Estimates, from a fitted model

For each compound: ML-estimated C11 [GPa]; ML-estimated formation enthalpy [eV/atom]
Sc0.32Cd0.68F2.32 [Fm-3m] = 157, -3.08
Ca2 Mg1 N2 = 156, -0.94
Mo0.03Cr0.97B2 [P6/mmm] = 583, -0.41
Al2 Ga3 Sb5 = 94, -0.25
Sc$_{0.68}$W$_{0.32}$ = 146, 0.00
Ca2 P1 = 83, -1.08
GeRh3 [Pm-3n] = 333, -0.35
Gd$_{0.98}$Pr$_{0.02}$ = 67, -0.07
Al2 C1 Ho1 Ni2 = 228, -0.61
Hg3 Sm1 = 89, -0.48
K3NbSe4 = 31.7, -1.25
Ag6 N9 O27 Tb1 = 38.6, -0.47
As1 Pt1 = 210, -0.43
Co0.14Cu0.86 = 188, 0.06
Cr0.86Fe0.14 = 335, 0.08
Mo2 O12 S3 = 49.2, -1.52
V$_{0.8}$Cr$_{0.2}$ [Im$\bar{3}$m, No. 229] = 250, -0.03
F2 = 6.3, -0.22
F6 Pt1 Sn1 = 42.2, -2.03
Ba1 O2 Rb2 = 72, -1.87
Al$_{0.98}$Zn$_{0.02}$ = 111, -0.05
Eu1 Mg6 = 57, -0.09
Cl4 Cs2 Sr1 = 40.5, -2.55
Br3 Sc1 [P6$_3$/m, No. 176] = 34.9, -1.99